A fitted model's guesses for known or invented materials (not simulated directly).

ML-DFT (r2SCAN) run on AlW2N in R3m finished: electrical resistivity at 300 K = 20.9 uOhm cm